Predictions of a model fitted to DFT for real and hypothetical materials:

Within ML-HSE06+SOC, GaAs0.0625Sb0.9375/Al0.625Ga0.375Sb on GaSb(001) (remark: this method failed a lab check) is found to have a valence band lineup (GaAs$_{0.0625}$Sb$_{0.9375}$ measured from Al$_{0.625}$Ga$_{0.375}$Sb) of 0.26 eV. the Zn$_x$Cd$_{1-x}$Se (x = 0.25)/Ge heterojunction, (001) orientation, at the in-plane lattice constant of Si$_{0.5}$Ge$_{0.5}$ was studied in ML-HSE06+SOC (remark: this method failed a lab check), where its valence band lineup (Zn$_{0.25}$Cd$_{0.75}$Se measured from Ge) equals -1.22 eV. Within ML-HSE06+SOC, Si0.4375Ge0.5625/Al0.0625Ga0.9375As on Si(001) (remark: this method failed a lab check) is found to have a valence band lineup (Si$_{0.4375}$Ge$_{0.5625}$ measured from Al$_{0.0625}$Ga$_{0.9375}$As) of 0.14 eV. ZnSe0.6875Te0.3125/Al0.3125Ga0.6875P0.625Sb0.375 on GaAs(001) was studied in ML-HSE06+SOC (remark: this method failed a lab check), where its valence band lineup (ZnSe$_{0.6875}$Te$_{0.3125}$ measured from Al$_{0.3125}$Ga$_{0.6875}$P$_{0.625}$Sb$_{0.375}$) equals -0.54 eV. the Al$_x$Ga$_{1-x}$P (x = 0.5625)/Si$_{1-x}$Ge$_x$ (x = 0.875) heterojunction, (001) orientation, at the in-plane lattice constant of GaP was studied in ML-HSE06+SOC (remark: this method failed a lab check), where its valence band lineup (Al$_{0.5625}$Ga$_{0.4375}$P measured from Si$_{0.125}$Ge$_{0.875}$) equals -1.54 eV. Within ML-HSE06+SOC, the InAs$_{1-x}$Sb$_x$ (x = 0.125)/In$_{0.8125}$Ga$_{0.1875}$As$_{0.8125}$Sb$_{0.1875}$ heterojunction, (001) orientation, at the in-plane lattice constant of InAs (remark: this method failed a lab check) is found to have a valence band lineup (InAs$_{0.875}$Sb$_{0.125}$ measured from In$_{0.8125}$Ga$_{0.1875}$As$_{0.8125}$Sb$_{0.1875}$) of -0.02 eV. Within ML-HSE06+SOC, the In$_{0.3125}$Ga$_{0.6875}$As$_{0.75}$P$_{0.25}$/ZnTe heterojunction, (110) orientation, at the in-plane lattice constant of AlAs$_{0.5}$P$_{0.5}$ (remark: this method failed a lab check) is found to have a valence band lineup (In$_{0.3125}$Ga$_{0.6875}$As$_{0.75}$P$_{0.25}$ measured from ZnTe) of -0.31 eV. Within ML-HSE06+SOC, the In$_x$Ga$_{1-x}$As (x = 0.1875)/GaP heterojunction, (110) orientation, at the in-plane lattice constant of GaP$_{0.625}$Sb$_{0.375}$ (remark: this method failed a lab check) is found to have a valence band lineup (In$_{0.1875}$Ga$_{0.8125}$As measured from GaP) of 0.36 eV. Within ML-HSE06+SOC, the GaAs/In$_{0.1875}$Al$_{0.8125}$As$_{0.0625}$P$_{0.9375}$ heterojunction, (001) orientation, at the in-plane lattice constant of GaAs (remark: this method failed a lab check) is found to have a valence band lineup (GaAs measured from In$_{0.1875}$Al$_{0.8125}$As$_{0.0625}$P$_{0.9375}$) of 0.82 eV. Within ML-HSE06+SOC, the GaAs/In$_{0.0625}$Al$_{0.875}$Ga$_{0.0625}$As heterojunction, (001) orientation, at the in-plane lattice constant of InP (remark: this method failed a lab check) is found to have a valence band lineup (GaAs measured from In$_{0.0625}$Al$_{0.875}$Ga$_{0.0625}$As) of 0.51 eV. Within ML-HSE06+SOC, the In$_x$Al$_{1-x}$As (x = 0.375)/Al$_{0.9375}$Ga$_{0.0625}$As$_{0.5}$Sb$_{0.5}$ heterojunction, (110) orientation, at the in-plane lattice constant of In$_{0.375}$Al$_{0.625}$Sb (remark: this method failed a lab check) is found to have a valence band lineup (In$_{0.375}$Al$_{0.625}$As measured from Al$_{0.9375}$Ga$_{0.0625}$As$_{0.5}$Sb$_{0.5}$) of -0.13 eV. the In$_{0.375}$Ga$_{0.625}$As$_{0.75}$P$_{0.25}$/In$_x$Al$_{1-x}$P (x = 0.8125) heterojunction, (001) orientation, at the in-plane lattice constant of GaAs was studied in ML-HSE06+SOC (remark: this method failed a lab check), where its valence band lineup (In$_{0.375}$Ga$_{0.625}$As$_{0.75}$P$_{0.25}$ measured from In$_{0.8125}$Al$_{0.1875}$P) equals 0.48 eV. the Al$_x$Ga$_{1-x}$As (x = 0.5)/ZnS$_{0.625}$Se$_{0.0625}$Te$_{0.3125}$ heterojunction, (001) orientation, at the in-plane lattice constant of InP was studied in ML-HSE06+SOC (remark: this method failed a lab check), where its valence band lineup (Al$_{0.5}$Ga$_{0.5}$As measured from ZnS$_{0.625}$Se$_{0.0625}$Te$_{0.3125}$) equals 0.32 eV. Within ML-HSE06+SOC, the Al$_x$Ga$_{1-x}$Sb (x = 0.5625)/InAs heterojunction, (001) orientation, at the in-plane lattice constant of GaAs (remark: this method failed a lab check) is found to have a valence band lineup (Al$_{0.5625}$Ga$_{0.4375}$Sb measured from InAs) of 0.58 eV. Within ML-HSE06+SOC, the In$_{0.5625}$Al$_{0.125}$Ga$_{0.3125}$As/In$_x$Ga$_{1-x}$P (x = 0.625) heterojunction, (001) orientation, at the in-plane lattice constant of Zn$_{0.375}$Cd$_{0.625}$Se (remark: this method failed a lab check) is found to have a valence band lineup (In$_{0.5625}$Al$_{0.125}$Ga$_{0.3125}$As measured from In$_{0.625}$Ga$_{0.375}$P) of 0.22 eV. InAs0.6875P0.3125/In0.4375Al0.5625As0.75Sb0.25 on InP(001) was studied in ML-HSE06+SOC (remark: this method failed a lab check), where its valence band lineup (InAs$_{0.6875}$P$_{0.3125}$ measured from In$_{0.4375}$Al$_{0.5625}$As$_{0.75}$Sb$_{0.25}$) equals -0.08 eV.